Rough figures, taken from calculations and perturbed at random.

Based on approximate HSE06, the binding energy (positive if they attract) (Fermi level at the valence band's top) for C on N's site next to O on N's site in Si2N2O (Cmc21) is estimated at about 0.04 eV.
As for a pair made of F replacing O and an O monovacancy in ordered Hf0.5Zr0.5O2 (Pc, No. 7, ordered mixed crystal), the binding energy (positive if they attract) (F_O(+1) + v_O(-1) → F_O–v_O(0)) with approximate HSE06 comes out at about 0.58 eV.
Note that the approximate HSE06 binding energy (positive if they attract) (Mg_Hf(0) + Sc_Hf(-1) → Mg_Hf–Sc_Hf(-1)) for a pair made of Mg replacing Hf and Sc replacing Hf in ordered Hf0.5Zr0.5O2 (Pc, No. 7, ordered mixed crystal) (remark: the host may rearrange around Mg_Hf(0)) is about 1.18 eV.
When Be on Ga's site next to S on O's site in beta-Ga2O3 (C2/m) is treated with approximate r2SCAN, the binding energy (positive if they attract) (Be_Ga(-1) + S_O(0) → Be_Ga–S_O(-1)) is about 0.40 eV.
Question: For a pair made of the C self-interstitial and the C self-interstitial in C (Fd-3m, No. 227), what is the binding energy (positive if they attract) (C_i(0) + C_i(0) → C_i–C_i(0)) in approximate HSE06? Answer: 7.09 eV.
Going by approximate HSE06, the binding energy (positive if they attract) (H_i(-1) + H_i(+1) → H_i–H_i(0)) for a pair made of a H interstitial defect and a H interstitial defect in cubic Sc2O3 (Ia-3, No. 206) should be 0.22 eV.
[approximate r2SCAN] The binding energy (positive if they attract) (La_Hf(-1) + Sr_Hf(-2) → La_Hf–Sr_Hf(-3)) for a pair made of La replacing Hf and Sr replacing Hf in monoclinic HfO2 is -0.4 eV.
Method: approximate r2SCAN; property: binding energy (positive if they attract) (Be_Si(-2) + P_C(+1) → Be_Si–P_C(-1)); structure: a pair made of Be replacing Si and P replacing C in 4H-SiC; value: about 1.74 eV.
